Neural-network predictions for real and hypothetical materials (not simulated directly):

ML-r2SCAN+rVV10 run on AgTiVO5 (1 1 2) (space group P-1) finished: ionization potential = 6.91 eV
ML-r2SCAN+rVV10 run on P3O2Se (1 0 0) (space group P-4n2) finished: ionization potential = 5.64 eV
ML-r2SCAN+rVV10 run on Sc2SbCS6 (1 1 0) (space group P2_13) finished: ionization potential = 5.86 eV
ML-r²SCAN run on K2TaSbO6 (1 0 0) (space group Fm-3m) finished: ionization potential = 4.60 eV
ML-r²SCAN run on YAlO3 (space group Pnma), (121) surface finished: ionization potential = 6.72 eV
ML-r2SCAN+rVV10 run on Cs6Po2O (space group P-3m1), (21-30) surface finished: ionization potential = 2.44 eV
ML-r²SCAN run on Be4SnGe3N8 (1 0 2) (space group P-1) finished: ionization potential = 5.61 eV
ML-r²SCAN run on germanium(II) sulfide (0 1 0) (space group Cmc2_1) finished: ionization potential = 5.04 eV